About these data: all values are estimated by a machine-learned model of the named method and are neither calculated nor measured. Some random noise has been added.

Next is CuAu(101) in contact with Ti-terminated aluminium diboride-type TiB2(0001) across an interface containing C at a dose of 1.3e15 cm^-2 (remark: this method has passed no lab check, and failed one on pairs that react), where estimated r²SCAN+rVV10 puts the relaxed separation energy per unit area at 2.2 J/m2.
Modelling the In(101)/N-terminated TaN(0001) (tungsten carbide type) junction incorporating Cl impurities at 4.5e14 cm⁻² (remark: not checked against measurements) with estimated r2SCAN, one finds that the work of separation (relaxed, with the impurity staying on whichever surface gives the lower energy) is about 1.13 J/m2.
For a system consisting of a film of Nb(110) on delafossite-type PtCoO2(01-12) with 0.17 ML of H at the interface (remark: not checked against measurements), the estimated r2SCAN relaxed film-substrate work of separation is about 3.4 J/m2.
In the estimated r²SCAN+rVV10 description of the interface between Pt(001) and TiSi2(001) (C54 type) containing 1.1e15 atoms/cm² of Cl (remark: this method has passed no lab check, and failed one on pairs that react), the relaxed work of adhesion is 0.4 J/m2.
The estimated r²SCAN+rVV10 number for the relaxed interfacial work of separation of Pd(001) on rutile-type IrO2(110) with B at a dose of 1.4e15 cm^-2 between them (remark: this method has passed no lab check, and failed one on pairs that react) is 3.4 J/m2.
Density functional theory with estimated r²SCAN+rVV10 puts the relaxed work of separation (impurity left on the energetically preferred surface) for Pt(001) bonded to paratellurite-type TeO2(101) with Al impurities at 6.2e14 cm⁻² in between (remark: this method failed a lab check: a work of adhesion's change between two substrates) at 2.9 J/m2.
For Mo(110) bonded to FeSi-type CoSi(110) with a sheet density of 9.8e14 C atoms per cm² in between (remark: not checked against measurements), the relaxed separation energy per unit area at the estimated r2SCAN level of theory is 2.3 J/m2.
